Predictions of a model fitted to DFT for possibly hypothetical materials.

Within ML-r2SCAN meta-GGA, Rh3Zn2 (P4/mmm) is found to have an imaginary part of the dielectric constant at a wavelength of 633 nm of 23.4. W6Ir6B (Fd-3m) was studied in ML-r2SCAN meta-GGA, where its imaginary part of the dielectric constant at a wavelength of 633 nm equals 34.3. Within ML-r²SCAN+rVV10, InPa2S4 (P2/m) is found to have an imaginary part of the dielectric constant at a wavelength of 633 nm of 2.7. Sr2Pt2Mg (Immm) was studied in ML-r2SCAN meta-GGA, where its imaginary part of the dielectric constant at a wavelength of 633 nm equals 10.0. monoclinic ZnGa<sub>2</sub>Al<sub>8</sub> (#12) was studied in ML-r2SCAN meta-GGA, where its imaginary part of the dielectric constant at a wavelength of 633 nm equals 31.8. rhombohedral WBi<sub>2</sub>TaC<sub>3</sub> (#166) was studied in ML-r2SCAN meta-GGA, where its imaginary part of the dielectric constant at a wavelength of 633 nm equals 16.3. hexagonal AlRu<sub>3</sub>Zr<sub>3</sub>P<sub>2</sub> (#189) was studied in ML-r2SCAN meta-GGA, where its imaginary part of the dielectric constant at a wavelength of 633 nm equals 26.2. Within ML-r2SCAN meta-GGA, orthorhombic W<sub>2</sub>PdLa (#63) is found to have an imaginary part of the dielectric constant at a wavelength of 633 nm of 24.2. orthorhombic Al<sub>3</sub>Pd<sub>5</sub> (#65) was studied in ML-r2SCAN meta-GGA, where its imaginary part of the dielectric constant at a wavelength of 633 nm equals 15.4. Within ML-r2SCAN meta-GGA, tetragonal Sn<sub>2</sub>WZnCa (#119) is found to have an imaginary part of the dielectric constant at a wavelength of 633 nm of 14.4. Within ML-r2SCAN meta-GGA, monoclinic HfSc<sub>2</sub>YAs<sub>4</sub> (#10) is found to have an imaginary part of the dielectric constant at a wavelength of 633 nm of 10.9. Within ML-r2SCAN meta-GGA, hexagonal Ga<sub>2</sub>Pt<sub>5</sub>Si<sub>8</sub> (#187) is found to have an imaginary part of the dielectric constant at a wavelength of 633 nm of 13.3.